These calculated values have been blurred a little, so none is exact.

Our approximate HSE06 + spin-orbit coupling estimate of the shift in the Schottky barrier for electrons for the phosphorus dopant replacing silicon at site 1 of atomic plane 4 (coordinated by 4 Si) at the interface between silicon and amorphous Ti0.50Si0.50, sample 3 is -0.4 eV.
Property: association energy (positive = bound) for neutral defects; system: a vacancy–Cl defect pair (V_Zr–Cl_O) in monoclinic zirconia (P2_1/c) (remark: Cl_O–v_Zr(0) can rearrange into a lower defect; the host may rearrange around Cl_O–v_Zr(0); Cl_O–v_Zr can rearrange into a lower defect; the host may rearrange around v_Zr(0); v_Zr can rearrange into a lower defect); approximate HSE06 value: about 5.7 eV.
Using approximate HSE06, we find that the segregation energy from bulk GaAs for In0.25Ga0.75As on (001) GaAs with Te substitution for As at the interface (1.56×10¹⁴ per cm²) is about -0.06 eV.
For a system consisting of In0.25Ga0.75As/InAs0.375P0.625 on GaAs0.5625Sb0.4375(001), the approximate HSE06 + spin-orbit coupling electron barrier from In0.25Ga0.75As into InAs0.375P0.625 is 0.02 eV.
For thallium occupying Ge or Si lattice sites at the interface of Si0.75Ge0.25 on (001)-oriented silicon (1.69×10¹⁴ per cm²) (remark: the alloy is an ordered stand-in), the approximate HSE06 E_seg (from bulk Si) is -0.1 eV.
Question: For a film of tetragonal Cs2HgO2(001) on rhombohedral RbIO3(11-20), what is the electron barrier from RbIO3 into Cs2HgO2 in approximate r2SCAN+rVV10 with HSE06 band edges? Answer: about 2.10 eV.
Result for a Si–F defect pair (Si_Ga–F_O) in β-gallium oxide (C2/m), approximate HSE06 level, association energy (positive = bound) for Fermi level at the host's own trapped hole's level: -0.69 eV.
We consider selenium substituted for germanium or silicon at the interface of Ge grown on Si(110) (1.59×10¹⁴ per cm²), for which the approximate r²SCAN E_seg (from bulk Si) is about -0.08 eV.
Within approximate HSE06 + spin-orbit coupling, the shift in the Schottky barrier for electrons for substitutional B on Ge site 1 (1 Ti and 4 Ge neighbors) in layer 1 of the a-Ti0.50Ge0.50/Ge interface (sample 1) comes to about 0.1 eV.
[approximate r²SCAN] The GB segregation free energy for bromine in ruthenium at 500 K is -1.77 eV.
Density functional theory with approximate r2SCAN+rVV10 with HSE06 band edges puts the hole injection barrier for cubic MgS(100) with a cubic SrPd2(100) overlayer (remark: this method failed a lab check: a barrier's change between two metals on one substrate) at about 2.75 eV.
The entry for an O–O defect pair (O_S–O_S) in molybdenite (molybdenum disulfide) (P6_3/mmc) records the approximate HSE06 association energy (positive = bound) for neutral defects as 0.26 eV.
The E_rel (As site, GaAs atomic layer 2, main interface site = 0) that approximate r²SCAN assigns to O in place of As at the interface of Al0.25Ga0.75As on GaAs(001) (1.56×10¹⁴ per cm²) is 0.5 eV.
Here the hole barrier from AlNbO4 into SrF2 for a film of monoclinic AlNbO4(001) on cubic SrF2(111) is given by approximate r2SCAN+rVV10 with HSE06 band edges as 1.59 eV.
This section concerns Au on Si's site next to interstitial H in diamond cubic Si (Fd-3m) (remark: at or just beyond a band edge in HSE06), whose E(+2/+1) - E_VBM in approximate HSE06 is about -0.1 eV.
Q: What is the approximate r²SCAN solute-vacancy binding energy (positive = attractive) for V_Ru-mediated Re_Ru diffusion in ruthenium (Ru)? A: 0.01 eV.
In the case of As migration by the interstitial mechanism in La2O3 (P-3m1, hexagonal, charge +3) (remark: The lowest form's or the saddle's largest moves, in the smaller cell and then in HSE06, add up to over 0.8 Å, so HSE06's value is less sure), the (0 0 1) in-plane migration barrier from approximate HSE06 is 1.62 eV.
